formula & method & remark & effective workfunction Φ$_{eff}$ [eV] \\
\hline
crystalline Hf$_{3}$ZrN$_{4}$/a-HfSiO$_{4}$, interfacial oxygen 2 nm⁻² & ML-r2SCAN meta-GGA & a learned potential made the glass; this method failed a lab check & 3.97 \\
VAl/a-Al$_{2}$O$_{3}$ & ML-r2SCAN meta-GGA & a learned potential made the glass; this method failed a lab check & 3.78 \\